Estimates, from a fitted model

# ML-estimated refractive index; ML-estimated average atomic volume [Å³]; ML-estimated bulk modulus [gigapascals]
Ba₂AlSiBO₇ 1.73 13.63 100
Ca₃B₂H₁₂O₁₂ 1.57 8.60 52
NaBiSi₂O₆ 1.80 13.16 63
Ni₃Fe₂Ge₃O₁₂ (Ia3̄d, no. 230) 2.12 10.33 170
Sn₂VClO₄ 2.23 15.97 52
Ni₂ClO₅ (C2/m, no. 12) 1.78 12.15 62
CaH₄NCl₃ 1.63 15.55 22
In3Ag4SbF18 1.52 14.54 48
ZnGeSb₂ 3.72 28.1 57
Cs₂Mg₂S₃O₁₂ 1.55 15.16 37
CsMgAgC₃N₄ 1.65 18.89 31
Re₂Se₂O₁₃ 2.03 14.05 28
Mn0.03Ge0.97Cl2 2.05 26.1 20
Li2GeSn2F10 1.58 14.07 26
CuAg₁₂Br₄N₂O₂ 2.54 19.10 56
V₃O₄ (P6₃/m, no. 176) 2.67 9.98 180
(CsH₄)₂SnF₆ (Fm3̄m, no. 225) 1.44 15.05 12